Machine-learning estimates, not calculations

Within estimated HSE06, a defect pair of substitutional Cl on the P site and substitutional Se on the P site in ZB indium phosphide is found to have an E$_{b}$ (E$_{F}$ at the CBM, isolated defects minus complex) of 0.16 eV.

A defect pair of substitutional Te on the O site and C in an interstitial position in β-gallium(III) oxide [C2/m, #12] was studied in ML-estimated HSE06, where its E$_{b}$ (Te$_{O}^{0}$ + C$_{i}^{0}$ -> (Te$_{O}$–C$_{i}$)$^{0}$, isolated defects minus complex) equals 0.3 eV.

A defect pair of substitutional C on the Ga site and antisite Ga on the N sublattice in wurtzite gallium nitride was studied in surrogate HSE06, where its E$_{b}$ (C$_{Ga}^{+}$ + Ga$_{N}^{0}$ -> (C$_{Ga}$–Ga$_{N}$)$^{+}$, isolated defects minus complex) equals 2.88 eV.

Within surrogate HSE06, a defect pair of Be in an interstitial position and N in an interstitial position in zinc-blende gallium antimonide is found to have an E$_{b}$ (E$_{F}$ at the CBM, isolated defects minus complex) of 0.82 eV.

A defect pair of substitutional Te on the O site and Cu in an interstitial position in zircon-type hafnium silicate was studied in surrogate HSE06, where its E$_{b}$ (neutral pair from neutral constituents, isolated defects minus complex) equals 1.09 eV.

A defect pair of substitutional N on the O site and substitutional Se on the O site in rutile (titanium dioxide) was studied in surrogate HSE06, where its E$_{b}$ (N$_{O}^{4+}$ + Se$_{O}^{0}$ -> (N$_{O}$–Se$_{O}$)$^{4+}$, isolated defects minus complex) equals 0.55 eV.

A defect pair of substitutional Cl on the N site and a missing N atom in w-aluminum nitride was studied in ML-estimated HSE06, where its E$_{b}$ (E$_{F}$ at the VBM, isolated defects minus complex) equals -2.08 eV.

Within estimated HSE06, a defect pair of substitutional Ca on the Si site and substitutional Ga on the Si site in beta-silicon nitride [P6$_{3}$/m, #176] is found to have an E$_{b}$ (Ca$_{Si}^{-}$ + Ga$_{Si}^{-}$ -> (Ca$_{Si}$–Ga$_{Si}$)$^{2-}$, isolated defects minus complex) of -0.35 eV.

A defect pair of substitutional Si on the Al site and substitutional Sn on the Al site in α-aluminum oxide [R-3c, #167] was studied in estimated HSE06, where its E$_{b}$ (E$_{F}$ at the CBM, isolated defects minus complex) equals 0.44 eV.

Na on Zr's site next to Sc on Hf's site in HfZrO4 [Pc] (an ordered alloy) was studied in ML-predicted HSE06, where its E$_{b}$ (Fermi level at the host's own trapped hole's level, isolated defects minus complex) equals 0.71 eV.

Within surrogate HSE06, a defect pair of substitutional Ag on the Zn site and Co in an interstitial position in cubic zinc sulphide is found to have an E$_{b}$ (Ag$_{Zn}^{-}$ + Co$_{i}^{2+}$ -> (Ag$_{Zn}$–Co$_{i}$)$^{+}$, isolated defects minus complex) of 1.18 eV.

A defect pair of substitutional Be on the Hf site and Co in an interstitial position in polar orthorhombic hafnia [Pca2$_{1}$, #29] was studied in ML-predicted HSE06, where its E$_{b}$ (Be$_{Hf}^{2-}$ + Co$_{i}^{+}$ -> (Be$_{Hf}$–Co$_{i}$)$^{-}$, isolated defects minus complex) equals 1.56 eV.

A defect pair of substitutional Br on the Ge site and F in an interstitial position in zinc-blende SiGe [F-43m, #216] (ordered alloy) was studied in ML-predicted HSE06, where its E$_{b}$ (Br$_{Ge}^{3+}$ + F$_{i}^{-}$ -> (Br$_{Ge}$–F$_{i}$)$^{2+}$, isolated defects minus complex) equals 1.73 eV.

Te on O's site next to Zr on Sn's site in rutile SnO2 [P42/mnm] was studied in estimated HSE06, where its E$_{b}$ (Te$_{O}^{6+}$ + Zr$_{Sn}^{0}$ -> (Te$_{O}$–Zr$_{Sn}$)$^{6+}$, isolated defects minus complex) equals 0.77 eV.

Within surrogate HSE06, a defect pair of substitutional Na on the In site and substitutional Sn on the Ga site in monoclinic InGaZnO$_{4}$ (IGZO) [P2/m, #10] (ordered alloy) is found to have an E$_{b}$ (Na$_{In}^{-}$ + Sn$_{Ga}^{+}$ -> (Na$_{In}$–Sn$_{Ga}$)$^{0}$, isolated defects minus complex) of 0.41 eV.

Within ML-estimated HSE06, a defect pair of substitutional Sn on the Ga site and O in an interstitial position in cubic gallium phosphide is found to have an E$_{b}$ (E$_{F}$ at the CBM, isolated defects minus complex) of -0.01 eV.

Within ML-estimated HSE06, a defect pair of substitutional Al on the Si site and N in an interstitial position in α-quartz silica [P3$_{2}$21, #154] is found to have an E$_{b}$ (Al$_{Si}^{-}$ + N$_{i}^{+}$ -> (Al$_{Si}$–N$_{i}$)$^{0}$, isolated defects minus complex) of 1.78 eV.

A defect pair of substitutional O on the C site and Co in an interstitial position in 4H-silicon carbide [P6$_{3}$mc, #186] was studied in ML-estimated HSE06, where its E$_{b}$ (neutral pair from neutral constituents, isolated defects minus complex) equals 1.46 eV.

Within ML-HSE06, a vacancy of Ti next to interstitial Mn in tetragonal SrTiO3 [I4/mcm] is found to have an E$_{b}$ (E$_{F}$ at midgap, isolated defects minus complex) of 2.09 eV.

Sb on Zn's site next to a vacancy of Se in zinc-blende ZnSe [F-43m] was studied in estimated HSE06, where its E$_{b}$ (neutral pair from neutral constituents, isolated defects minus complex) equals 0.63 eV.

Within ML-predicted HSE06, a defect pair of substitutional C on the B site and substitutional Sn on the B site in cubic BN (boron nitride) [F-43m, #216] is found to have an E$_{b}$ (C$_{B}^{+}$ + Sn$_{B}^{+}$ -> (C$_{B}$–Sn$_{B}$)$^{2+}$, isolated defects minus complex) of -0.57 eV.

Within estimated HSE06, a defect pair of substitutional Fe on the Si site and substitutional In on the Si site in sinoite (disilicon dinitride oxide) is found to have an E$_{b}$ (Fe$_{Si}^{0}$ + In$_{Si}^{-}$ -> (Fe$_{Si}$–In$_{Si}$)$^{-}$, isolated defects minus complex) of 0.33 eV.

A defect pair of substitutional N on the O site and Ni in an interstitial position in wurtzite zinc oxide was studied in estimated HSE06, where its E$_{b}$ (N$_{O}^{-}$ + Ni$_{i}^{+}$ -> (N$_{O}$–Ni$_{i}$)$^{0}$, isolated defects minus complex) equals 0.98 eV.

A defect pair of substitutional F on the O site and Mn in an interstitial position in hexagonal lanthana was studied in surrogate HSE06, where its E$_{b}$ (F$_{O}^{+}$ + Mn$_{i}^{-}$ -> (F$_{O}$–Mn$_{i}$)$^{0}$, isolated defects minus complex) equals 0.42 eV.

Within ML-estimated HSE06, a defect pair of Na in an interstitial position and Ni in an interstitial position in ZB gallium arsenide is found to have an E$_{b}$ (E$_{F}$ at the CBM, isolated defects minus complex) of 0.12 eV.

Within surrogate HSE06, C on W's site next to Re on W's site in 2H-WSe2 [P63/mmc] is found to have an E$_{b}$ (C$_{W}^{0}$ + Re$_{W}^{+}$ -> (C$_{W}$–Re$_{W}$)$^{+}$, isolated defects minus complex) of -0.02 eV.

A defect pair of substitutional Ta on the W site and Be in an interstitial position in tungstenite (tungsten disulfide) [P6$_{3}$/mmc, #194] was studied in estimated HSE06, where its E$_{b}$ (neutral pair from neutral constituents, isolated defects minus complex) equals 1.62 eV.

A defect pair of substitutional Ge on the Be site and a missing Be atom in bromellite (beryllium oxide) was studied in ML-estimated HSE06, where its E$_{b}$ (Ge$_{Be}^{2-}$ + v$_{Be}^{2-}$ -> (Ge$_{Be}$–v$_{Be}$)$^{4-}$, isolated defects minus complex) equals -1.36 eV.

Within ML-estimated HSE06, a defect pair of substitutional Sn on the In site and Co in an interstitial position in CuAu-type GaInAs$_{2}$ (ordered alloy) is found to have an E$_{b}$ (Sn$_{In}^{+}$ + Co$_{i}^{+}$ -> (Sn$_{In}$–Co$_{i}$)$^{2+}$, isolated defects minus complex) of -0.34 eV.

A defect pair of substitutional B on the Mo site and substitutional Ca on the Mo site in 2H-molybdenum disulphide [P6$_{3}$/mmc, #194] was studied in ML-predicted HSE06, where its E$_{b}$ (B$_{Mo}^{-}$ + Ca$_{Mo}^{2-}$ -> (B$_{Mo}$–Ca$_{Mo}$)$^{3-}$, isolated defects minus complex) equals 0.27 eV.

Within ML-predicted HSE06, a defect pair of Cr in an interstitial position and Ni in an interstitial position in diamond cubic silicon is found to have an E$_{b}$ (Cr$_{i}^{0}$ + Ni$_{i}^{0}$ -> (Cr$_{i}$–Ni$_{i}$)$^{0}$, isolated defects minus complex) of 0.3 eV.

Within ML-HSE06, Zn on Ge's site next to interstitial H in diamond-cubic Ge [Fd-3m] is found to have an E$_{b}$ (Zn$_{Ge}^{2-}$ + H$_{i}^{+}$ -> (Zn$_{Ge}$–H$_{i}$)$^{-}$, isolated defects minus complex) of 1.1 eV.